These calculated values have been blurred a little, so none is exact

1. monoclinic HfO2 (P21/c), Y occupying one Hf site and a single Mg atom replacing Hf on neighbouring sites: approximate HSE06 ε(0/-1) above the valence band maximum 0.82 eV
2. wurtzite AlN (P63mc), C_N substitution: approximate HSE06 +1/0 ionization level above the VBM 0.59 eV
3. HfZrO4 (Pc), gallium on the hafnium site paired with nitrogen on the oxygen site, an ordered alloy: approximate HSE06 (remark: Ga_Hf–N_O(-4) can rearrange into a lower defect; some electrons of Ga_Hf–N_O(-4) may be the host's own; the host may rearrange around Ga_Hf–N_O(-4)) E(-2/-4) − E_VBM 5.62 eV
4. 4H-SiC, Al substituting for Si paired with Cl on the C sublattice at nearest-neighbour distance: approximate HSE06 E(+2/+1) − E_VBM 2.38 eV